Predictions of a model fitted to DFT for possibly hypothetical materials.

With ML-DFT-HSE06, we obtain for K vacancy in KFeMo2O8 in P-3m1 (remark: further charges may be stable) a (0/-1) level relative to the valence band maximum of 0.7 eV.
Calculations on rhombohedral NaBiSSe in R3m, #160 with ML-DFT-HSE06 yield an estimated band gap of 1.9 eV.
Calculations on Li7AlO6 in R3 with ML-r²SCANh yield a high-frequency relative permittivity of 2.6.
Calculations on rhombohedral CsVSn4Cl7O4F7 in R-3m, #166 with ML-r²SCAN+U+rVV10 (remark: without LO-TO splitting) yield a top zone-centre optical mode of 938 cm^-1.
With ML-DFT-r2SCAN, we obtain for rhombohedral SrMgRuO6 in R-3m, #166 an incompressibility of 89 GPa.
With ML-DFT-r2SCAN, we obtain for orthorhombic Sr2Li3Fe9O16 in Pnma, #62 a formation enthalpy of -2.0 eV atom⁻¹.
With ML-r²SCAN with HSE06 band edges, we obtain for I on S's site in Fe2Ge3S3 in R-3 (remark: further charges may be stable) a (+1/0) level relative to the valence band maximum of 1.2 eV.
Calculations on CoB(210)/BiGaO3(001) with ML-r²SCAN+rVV10 (remark: this method failed a lab check) yield an interface separation energy of 1.4 J m-2.